Crystal	Symmetry	Case	Theory	Remark	Result
OsPtAl₂(001) surface	P4/mmm, #123	-	ML-DFT (r2SCAN)	-	work function 4.33 eV
amorphous As₃₄Sb₂₄Te₁₈S₂₄ (at.%)	-	-	ML-r²SCAN+D3	a learned potential made the glass	formation energy 0.00 eV/atom
K₂GeSe₃	P1̄, #2	nitrogen-on-selenium substitution (NSe)	ML-r²SCAN+rVV10 with HSE06 band edges	further charges may be stable	transition level above valence band (0/-1) 1.18 eV
Zr₅Ir₃Au₇	Cm, #8	-	ML-DFT (r2SCAN)	-	estimated band gap 0.00 eV